Estimates, from a fitted model

For each compound: ML-estimated thermal conductivity [W/(m K)]; ML-estimated Debye temperature [K]; ML-estimated modulus of compression [GPa]
NdGeTe3 is 0.68, 181, 38
Li0.27Ag0.73InSe2 is 0.83, 181, 42
ScLaS3O12 is 2.81, 395, 49
NaBiSeTe is 0.60, 186, 34
NbHfP is 19.2, 385, 180
As4Ba3Cs6O8Sr8 is 0.70, 194, 35
Li0.95Ag0.05InTe2 is 2.35, 173, 28
MgZrSe3 is 1.72, 260, 55
PrMnBi2 is 8.1, 174, 50
In2Pt2O7 is 12.4, 420, 230
In0.3Ga0.31As0.69P0.7 is 2.71, 292, 58
Cs2GdF5 is 1.19, 189, 27
Sr4GdB3O10 is 1.53, 408, 90
Ta0.05Nb0.95CoSn is 8.8, 391, 150
K2HfO3 is 2.41, 316, 58
BaCsSeF is 1.10, 178, 30
ICl3F12 is 0.83, 168, 10
CsLaSCl2 is 0.98, 183, 25
EuY15O24 is 6.5, 482, 150
Sn2PdS6 is 7.6, 242, 38
Ca3InSb3 is 1.32, 232, 39
CaGa2GeSe6 is 0.82, 223, 39
K2MnP2O7 is 1.61, 377, 47
Ho5S6 is 10.8, 290, 90